TbAl [Cmcm], (010) surface; ML-r2SCAN; specific surface energy: 0.89 J/m²
Cs3SnBi5O11 [No. 8]; ML-r2SCAN+rVV10; K0: 36.8 GPa
a-Si-Al-Y-O (cation ratio Si:Al:Y = 48:36:16); ML-HSE06 (remark: a learned potential made the glass); predicted energy gap including band tails: 5.72 eV
Ba(O2)2 [No. 14]; ML-r2SCAN; effective mass of a hole (m*h): 5.6 mₑ
ordered Cd0.2Zn0.8Te [No. 156], Al dopant on a Zn site (Al_{Zn}); an ML model of the study of a defect (r2SCAN+rVV10, against HSE06's band edges) (remark: further charges may be stable); defect formation enthalpy at mid-gap EF under the growth conditions most favourable to the defect: 0.24 eV
film of Sn (100) on Al2SiO5 (001); ML-r2SCAN+rVV10 (remark: this method failed a lab check); work of separation W_sep: 0.55 J/m²
Nb26Ni27Ge26In [F-43m]; ML-r2SCAN; shear modulus μ: 88 GPa
NiVO4 [No. 74], v_{O} migration, ion charge: -2, path: the easiest; ML-HSE06 on a learned potential's paths; diffusion barrier: 0.76 eV
amorphous H9Te54S37; ML-r2SCAN+rVV10 (remark: a learned potential made the glass); dens.: 4.54 g/cm³
Hf2Zn [No. 139], Hf–Zn antisite pair, charge: 0; ML-r2SCAN; defect formation energy E_form of a closely spaced antisite pair: 1.93 eV
a-Si-Al-La-O (cation ratio Si:Al:La = 69:21:10); ML-r2SCAN (remark: a learned potential made the glass); ΔEf: -3.04 eV atom⁻¹
amorphous Hf/Ga-doped In2O3 (15 cation % Hf and 6 cation % Ga); ML-r2SCAN (remark: a learned potential made the glass); static k value: 16.7
SnMoF6 [No. 12], (1 1 2) face, from the bulk band edges; ML-r2SCAN+U; ionisation energy: 6.76 eV
CaLa2TiO6 [No. 13], Ti interstitial (Ti_{i}), under the most favorable growth conditions for the defect; ML-r2SCAN with HSE06 band edges (remark: further charges may be stable); formation energy ΔEf with the Fermi level at the center of the bandgap: -1.74 eV
Lu2Al4V2Ni2Ge [No. 164]; ML-r2SCAN; shear modulus μ: 72 GPa
amorphous Y51C35Zr14 oxide; ML-r2SCAN (remark: a learned potential made the glass); static k value: 15.2
BeZn4TeSe4 [No. 216], (1 0 0) face, from the bulk band edges; ML-HSE06; ionisation energy: 5.60 eV
a-Al-Ta-Si-O (cation ratio Al:Ta:Si = 60:21:19); an ML model of a learned potential; dens.: 3.97 g/cm³
AlxGa1−xN (x = 0.8125)/InxAl1−xN (x = 0.3125) heterojunction, strained to AlN (0001); ML-HSE06 + SOC (remark: this method failed a lab check); barrier height for holes going from Al0.8125Ga0.1875N to In0.3125Al0.6875N: -0.78 eV
Ca6Ag8Pt2Au7 [R-3m]; ML-r2SCAN; predicted band gap: 0.00 eV
amorphous Mg44Si35Al21 oxide; ML-r2SCAN (remark: a learned potential made the glass); ΔEf: -2.97 eV atom⁻¹
LiLaSe2 [No. 166], Zr dopant on a La site (Zr_{La}); ML-r2SCAN+rVV10 with HSE06 band edges (remark: further charges may be stable); E(1+/0) - E_VBM: 2.10 eV
Mg2CrRh5B2 [No. 127], neutral vacancy on the Mg sublattice (V_{Mg}), Mg-rich growth conditions; ML-r2SCAN; formation energy: 3.10 eV
Ta2Mn3Fe [No. 194], (0001) face; ML-r2SCAN; workfunction: 3.98 eV